Formula & Symmetry & System & Theory & Remark & Result \\
\hline
TiH$_{2}$Te$_{2}$ & C2/m & - & ML-r²SCAN+rVV10 & - & predicted VBM–CBM gap 0.00 eV \\
amorphous Si$_{0.91}$Ta$_{0.09}$O$_{0.858}$N$_{0.792}$ & - & - & ML-r²SCAN+rVV10 & a learned potential made the glass & tensile modulus 152 GPa \\
Ti$_{6}$Si$_{2}$C & P$\bar{6}$2m & - & ML-r2SCAN meta-GGA & - & predicted VBM–CBM gap 0.00 eV \\
Be$_{2}$AlGe$_{2}$N$_{5}$ & P$\bar{3}$m1 & at T = 300 K & ML-r2SCAN meta-GGA & - & lattice thermal conductivity without isotope scattering 60 W m⁻¹ K⁻¹ \\